Output of a DFT surrogate for known or invented materials:

* Rh2Pt2Zn(10-1) surface [C2/c]: ML-r²SCAN work function 5.0 eV
* Sr2InSn5 [Immm], (001) surface: ML-r²SCAN work function 3.6 eV
* CoAu2 [I-43m]: ML-r²SCAN predicted band gap 0.0 eV
* LiIn2VN4(10-10) surface [P3121]: ML-r²SCAN surface energy 1.4 J/m2
* interface of In0.6875Al0.3125As with Zn0.25Mg0.75Se0.75Te0.25, strained to InP (001): ML-HSE06+SOC (remark: this method failed a lab check) electron barrier from the first layer into the second 0.6 eV
* interface of In0.25Ga0.75As0.75Sb0.25 with GaAs0.8125P0.1875, strained to GaAs (001): ML-HSE06+SOC (remark: this method failed a lab check) electron barrier from the first layer into the second 0.3 eV
* Sc2HfS5 [Pnma]: ML-r²SCAN hole mass 0.7 m_e
* Ta2Sn3In [P4/mmm]: ML-PBEsol predicted band gap 0.0 eV
* Al4V3Cu4B4Mo3 [P-3m1]: ML-r²SCAN bulk modulus 185 GPa
* glassy Al19.3Sc10.1Ca6.3Hf6.3O48.2N9.9: ML-r2SCAN+rVV10 (remark: a learned potential made the glass) Young's modulus 132 GPa
* VZn3 [I4/mmm]: ML-r²SCAN shear modulus 70 GPa
* CaSbF6(14-50) surface [R-3]: ML-r²SCAN ionization potential 6.3 eV